Estimates, from a fitted model

ML-estimated Debye characteristic temperature [kelvin]
Co6Ca5Si7 is 430
Nb20.4Ge0.285Ru5.415Sn3.9 is 370
GePd9 is 250
Li3Y2As3 is 360
Ta2V2.71Si1.29 is 380
Si0.7C0.3 is 850
Sr3Pd2Ge2Si2Pt2 is 260
Na2AuSe is 190
YMnGe2 [Immm] is 330
TiC2B2 is 1000
MnGaCu2 is 300
HfMg2 is 280
NiGa2LaBa2Ge5 is 280
TlAsS [#198] is 140
SrZnCN is 350
Sb4As6Ir7 is 310
SeF6 is 150
Rh8Pr7Ge10 is 270
Fe1.08Rh0.92 is 360
V1.9S0.1O3 is 600
BiFeCs is 120
PtMgF6 [#148] is 320
MgSc2O4 is 680
Sn2AlCa2Na is 260
Ag2FeSe2Br3O7 is 200
SrSi6H6N4 is 420
CaP2 is 400
LiPS2 is 300
Cd0.5Pt0.5O is 280
Ti6Ta2O is 310
Co6Tl3EuAs2Se8 is 210
Pt3Ga3Mn2 is 250